Surrogate-model predictions

ML-HSE06 predicts that interstitial Co next to interstitial N in c-Si (remark: shallow levels aren't counted) has a ε(+1/0) − E_V of 0.19 eV.
ML-estimated HSE06 hybrid DFT predicts that a complex of the vanadium interstitial and an indium-for-zinc substitution in B4 zinc oxide (remark: shallow levels aren't counted) has an E(+2/+1) - E$_{VBM}$ of 2.37 eV.
ML-HSE06 gives the As_O-C_Al pair in theta-Al2O3 (remark: shallow levels aren't counted) a thermodynamic charge transition level (0/-2) from the valence band of 5.45 eV.